{"compound": "Mg10Si2Sn3Bi5", "space_group": "P1", "method": "ML-r2SCAN+rVV10", "ωp [eV]": 2.28}
{"compound": "Pt2Sc3", "space_group": "P4/mbm", "method": "ML-DFT (r2SCAN)", "remark": "without LO-TO splitting", "top zone-centre optical mode [cm⁻¹]": 256}
{"compound": "MgCo2WO7", "space_group": "P-1", "system": "at 300 K", "method": "ML-r2SCAN+U", "κ_lat without phonon-isotope scattering [W m-1 K-1]": 8.0}
{"compound": "Mo2CaO4", "space_group": "Pbcm", "system": "Ca vacancy migration, ion charge: 2, path: the easiest", "method": "ML-HSE06 on a learned potential's paths", "migration energy ΔEm [eV]": 0.81}
{"compound": "Ru(0001) bonded to AlF3(10−10)", "method": "ML-r2SCAN+rVV10 with HSE06 band edges", "barrier height ΦBn [eV]": 2.79}
{"compound": "amorphous ZnO-SrO-HfO2 (molar ratio 81:15:4)", "method": "ML-r2SCAN+rVV10", "remark": "a learned potential made the glass", "ρ [g/cm³]": 5.60}
{"compound": "AlGa3P4", "space_group": "I-42m", "system": "Mg_Al center", "method": "ML-hybrid DFT (HSE06)", "remark": "further charges may be stable", "transition level ε(0/−) measured from the VBM [eV]": 0.04}
{"compound": "BaCd2V2O8", "space_group": "P-3", "method": "ML-DFT (r2SCAN)", "static dielectric constant κ": 10.7}
{"compound": "HfNb5InO16", "space_group": "P212121", "method": "ML-r2SCAN+rVV10", "G [GPa]": 63}
{"compound": "Sr3(BO3)P", "space_group": "P63/mmc", "system": "Ag on P's site", "method": "ML-hybrid DFT (HSE06)", "remark": "further charges may be stable", "transition level ε(0/−) measured from the VBM [eV]": 2.02}
{"compound": "CuBiOS", "space_group": "P4/nmm", "system": "Zn_Cu center", "method": "an ML model of the study of a defect (r2SCAN, against HSE06's band edges)", "remark": "further charges may be stable", "mid-gap defect formation energy in the most favourable chemical-potential limit [eV]": 0.93}
{"compound": "Sc4HgSe7", "space_group": "C2/m", "system": "(001) surface", "method": "ML-RPBE", "adsorption energy of atomic carbon at the GGA-RPBE level [eV]": 4.21}
{"compound": "ScCaLi3SiP4", "space_group": "P2_1/m", "method": "ML-DFT (r2SCAN)", "G [GPa]": 44.5}
{"compound": "V4Sb7Se17", "space_group": "P1", "system": "(1-31)-oriented surface", "method": "ML-RPBE", "DFT-RPBE OH adsorption energy [eV]": 0.06}
{"compound": "Fm-3m Na2Se(111)/R-3m Bi2Se3(0001) stack", "method": "ML-r2SCAN+rVV10 with HSE06 band edges", "valence band step from Bi2Se3 to Na2Se [eV]": 0.63}
{"compound": "LaInP2O8", "space_group": "P-3", "method": "ML-DFT (r2SCAN)", "electron effective mass [m_0]": 0.79}
{"compound": "C7H12AgNO3S", "space_group": "C2", "method": "ML-r2SCAN+rVV10", "mh [m_0]": 4.4}
{"compound": "Nb3O", "space_group": "R-3c", "system": "(10-14) surface", "method": "ML-DFT (r2SCAN)", "electron work function [eV]": 3.65}
{"compound": "N in Cu at 900 K", "method": "ML-DFT (r2SCAN)", "grain boundary segregation free energy [eV]": -0.56}
{"compound": "WCa3O6", "space_group": "R-3", "method": "ML-DFT (r2SCAN)", "static dielectric constant κ": 13.3}
{"compound": "Zn9Lu4Ca3Ra3O21", "space_group": "P-1", "system": "T = 300 K", "method": "ML-DFT (r2SCAN)", "κ_lat without phonon-isotope scattering [W m-1 K-1]": 1.99}
{"compound": "Sr2P2S6", "space_group": "P21/c", "method": "ML-hybrid DFT (HSE06)", "electronic contribution to the dielectric constant": 4.38}
{"compound": "Ca4Al6O14", "space_group": "Fmm2", "method": "ML-hybrid DFT (HSE06)", "ΔEf [eV per atom]": -2.99}
{"compound": "PdIr6Sc5", "space_group": "Immm", "method": "ML-DFT (r2SCAN)", "K0 [GPa]": 192}